{"formula": "Ir(001) coating on spinel-structured ZnAl2O4(001)", "xc": "ML-r2SCAN+rVV10 with HSE06 band edges", "electron barrier [eV]": 3.0}
{"formula": "RuAuZn6", "sg": "P-3m1, #164", "case": "(11-20)-oriented surface", "xc": "ML-r²SCAN", "work function [eV]": 4.5}
{"formula": "Au5AsSe6", "sg": "R-3", "xc": "ML-HSE06", "estimated band gap [eV]": 0.1}
{"formula": "RbDyO2", "sg": "R-3m, #166", "xc": "ML-optB86b-vdW", "remark": "4f levels left out", "estimated band gap [eV]": 3.6}
{"formula": "BaLi3Hg3Bi8Ru2", "sg": "P4/mmm", "xc": "ML-r2SCAN+rVV10", "shear modulus [GPa]": 19}
{"formula": "FePt(001) (P4/mmm)/Cu3Sn(001) (Pmmn) junction", "xc": "ML-r2SCAN+rVV10", "remark": "this method failed a lab check", "work of separation [J/m²]": 3.4}
{"formula": "Al0.42B0.31Si0.27O1.64 glass", "xc": "ML-r²SCAN", "remark": "a learned potential made the glass", "static dielectric constant": 5.2}
{"formula": "SrPt2In7", "sg": "I4/mmm, #139", "case": "interchange of one Sr atom and one Pt atom, charge: 0", "xc": "ML-r²SCAN", "energy to exchange two nearby atoms [eV]": 3.1}
{"formula": "Al0.95Si0.05O1.52 glass", "xc": "ML-r2SCAN with HSE06's shift", "remark": "a learned potential made the glass; this method failed a lab check", "estimated Tauc gap [eV]": 5.6}
{"formula": "PbTiO3/KTa0.75Nb0.25O3 on Na0.5Ag0.5NbO3(001)", "xc": "an ML model of a dielectric-dependent hybrid + spin-orbit coupling", "remark": "this method failed a lab check", "hole barrier from the first layer into the second [eV]": 1.3}
{"formula": "face-centered cubic platinum", "case": "dilute Gd impurity", "xc": "ML-r²SCAN", "heat of solution from its element [eV]": -3.4}
{"formula": "crystalline Ti3Hf on top of a-HfSiO4", "xc": "ML-r²SCAN", "remark": "a learned potential made the glass", "unrelaxed work of separation [J/m²]": 3.5}
{"formula": "magnesium metatitanate", "sg": "R-3, #148", "case": "Mg vacancy (V(Mg)) diffusion, ion charge: 2, path: the easiest", "xc": "ML-HSE06 on a learned potential's paths", "migration barrier [eV]": 1.2}
{"formula": "lanthanum aluminum yttrium hafnium oxynitride glass (Al/(La+Al+Y+Hf) = 0.35, Y/(La+Al+Y+Hf) = 0.1, Hf/(La+Al+Y+Hf) = 0.07, N/(N+O) = 0.22)", "xc": "ML-r2SCAN+rVV10", "remark": "a learned potential made the glass", "density [g/cm³]": 5.5}
{"formula": "ScCu on CdSe(000-1)", "xc": "ML-r²SCAN", "interface energy [J/m²]": -1.4}
{"formula": "Zr0.65Al0.28Ta0.07O1.89 glass", "xc": "ML-r2SCAN with HSE06's shift", "remark": "a learned potential made the glass; this method failed a lab check", "estimated Tauc gap [eV]": 5.1}
{"formula": "CsAgSe", "sg": "P-62c, #190", "case": "at 300 K", "xc": "ML-r2SCAN+rVV10", "isotopically pure lattice thermal conductivity [W/(m K)]": 0.7}
{"formula": "Mo5Si3(110) (I4/mcm) contact on AlInP2(112) (P-4m2) [zincblende (110)]", "xc": "ML-r2SCAN+rVV10 with HSE06 band edges", "remark": "this method failed a lab check", "electron barrier [eV]": 0.9}
{"formula": "C10H10Br4MnIn2", "sg": "C2/c, #15", "xc": "ML-r2SCAN+rVV10", "remark": "without LO-TO splitting", "top optical phonon [cm-1]": 3257}
{"formula": "CsAu2Cd2", "sg": "I4/mmm", "xc": "ML-r2SCAN+rVV10", "energy of formation [eV/atom]": -0.2}
{"formula": "PdGe on In2AsP(001)", "xc": "ML-r2SCAN with HSE06 band edges", "remark": "this method failed a lab check", "electron barrier [eV]": 0.0}
{"formula": "TiFeOsSi", "sg": "F-43m", "xc": "ML-HSE06", "estimated band gap [eV]": 1.3}
{"formula": "CrCu6W2O15", "sg": "C2/m", "case": "(100) surface, from the bulk band edges", "xc": "ML-r²SCAN", "ionization energy [eV]": 6.6}
{"formula": "crystalline Pt3Nb on top of a-Al2O3", "xc": "ML-r²SCAN", "remark": "a learned potential made the glass", "unrelaxed work of separation [J/m²]": 2.5}
{"formula": "WMoSeS3", "sg": "P-6m2, #187", "xc": "ML-HSE06", "electronic permittivity": 11}
{"formula": "Si29H4C36", "sg": "Cmm2", "xc": "ML-r²SCAN", "static permittivity": 10}
{"formula": "Ag2F(01-11) (P-3m1) contact on ZnS(100) (F-43m)", "xc": "ML-r2SCAN+rVV10 with HSE06 band edges", "remark": "this method failed a lab check", "electron barrier [eV]": 2.1}
{"formula": "Nb(100) (Im-3m) contact on Ga2O3(0001) (R-3c), fit 2", "xc": "ML-r2SCAN+rVV10 with HSE06 band edges", "remark": "this method failed a lab check", "electron barrier [eV]": 0.6}
{"formula": "K5CaCu5O6", "sg": "C2/m, #12", "xc": "ML-HSE06", "estimated band gap [eV]": 3.1}
{"formula": "BeHf on top of a-SiO2", "xc": "ML-r²SCAN", "remark": "a learned potential made the glass", "unrelaxed work of separation [J/m²]": 3.1}
{"formula": "Cs2HgAsBr6", "sg": "Fm-3m, #225", "case": "(110)-oriented surface", "xc": "ML-r2SCAN+rVV10", "work function [eV]": 5.0}
{"formula": "LaAuPd", "sg": "P6_3/mmc, #194", "case": "(10-12)-oriented surface", "xc": "ML-r²SCAN", "work function [eV]": 3.2}